Estimates for ideal, clean interfaces

Calculations on R-3m RbNdS2(0001) on F-43m AlAs(111)A with ML-r²SCAN+rVV10 yield a work of separation of 0.31 J/m².
Calculations on a Sb(0001) (R-3m)/Cs2HgO2(101) (I4/mmm) junction with ML-r²SCAN+rVV10 (remark: this method failed a lab check: work of separation) yield a work of separation of 0.22 J/m².
Calculations on Cmcm TiSi2(010) on Fm-3m NaF(100) with ML-r²SCAN+rVV10 (remark: this method failed a lab check: work of separation) yield a work of separation of 0.57 J/m².
With ML-r²SCAN+rVV10, we obtain for Im-3m Mo(110) on Pnma LaAsTe(001) (remark: this method failed a lab check: work of separation) a work of separation of 1.88 J/m².
Calculations on a Sn(100) (I41/amd)/Ag(100) (Fm-3m) junction with ML-r²SCAN+rVV10 yield a work of separation of 1.62 J/m².
With ML-r²SCAN+rVV10, we obtain for a WTe2(001) (Pmn21)/TcP3(100) (Pnma) junction (remark: this method failed a lab check: work of separation) a work of separation of 0.39 J/m².
With ML-r²SCAN+rVV10, we obtain for a Pd7Se4(110) (P21212)/NaRhO2(0001) (R-3m) junction (remark: this method failed a lab check: work of separation) a work of separation of 1.21 J/m².
Calculations on a Nb3Pt(110) (Pm-3n)/In(110) (I4/mmm) junction with ML-r²SCAN+rVV10 yield a work of separation of 3 J/m².
Calculations on a KAgO(110) (I4/mmm)/Sr2NBr(0001) (R-3m) junction with ML-r²SCAN+rVV10 yield a work of separation of 0.28 J/m².
Calculations on Pm-3m PdCu3(100) on Fm-3m CaF2(110) with ML-r²SCAN+rVV10 (remark: this method failed a lab check: work of separation) yield a work of separation of 0.56 J/m².
Calculations on a ZnSnAs2(100) (I-42d)/SrS(100) (Fm-3m) junction with ML-r²SCAN+rVV10 yield a work of separation of 0.62 J/m².
Calculations on an IrGe(001) (Pnma)/Zr2Si(101) (I4/mcm) junction with ML-r²SCAN+rVV10 yield a work of separation of 3.61 J/m².
With ML-r²SCAN+rVV10, we obtain for a BaNbO3(110) (Pm-3m)/ScPd3(100) (Pm-3m) junction a work of separation of 1.72 J/m².
Calculations on a PdCoO2(0001) (R-3m)/GaSb(111)B (F-43m) junction with ML-r²SCAN+rVV10 (remark: this method failed a lab check: work of separation) yield a work of separation of 3.52 J/m².
Calculations on an Ag3Sn(021) (Pmmn)/Nb3B2(110) (P4/mbm) junction with ML-r²SCAN+rVV10 yield a work of separation of 3.08 J/m².
Calculations on a PtSn2(111) (Fm-3m)/ScAs(100) (Fm-3m) junction with ML-r²SCAN+rVV10 yield a work of separation of 0.9 J/m².
Calculations on Im-3m Fe(100) on Fm-3m LiBr(110) with ML-r²SCAN+rVV10 (remark: this method failed a lab check: work of separation) yield a work of separation of 0.55 J/m².
Calculations on an InSe(0001) (P63/mmc)/Pr2O3(0001) (P-3m1) junction with ML-r²SCAN+rVV10 yield a work of separation of 0.53 J/m².
With ML-r²SCAN+rVV10, we obtain for an YH2(111) (Fm-3m)/BaAg2(112) (Imma) junction a work of separation of 1.03 J/m².
With ML-r²SCAN+rVV10, we obtain for a TiAlN2(001) (P4/mmm) [rock salt (100)]/Ti(0001) (P63/mmc) junction a work of separation of 3.74 J/m².
Calculations on a Ta2N(0001) (P-31m)/Bi(0001) (R-3m) junction with ML-r²SCAN+rVV10 yield a work of separation of 1.59 J/m².
With ML-r²SCAN+rVV10, we obtain for an Al(111) (Fm-3m)/Ti2InN(0001) (P63/mmc) junction a work of separation of 3.72 J/m².
With ML-r²SCAN+rVV10, we obtain for an InN(11-20) (P63mc)/Li3NbO4(100) (I-43m) junction a work of separation of 0.83 J/m².
With ML-r²SCAN+rVV10, we obtain for an InBi(001) (P4/nmm)/FePt(001) (P4/mmm) junction a work of separation of 2.12 J/m².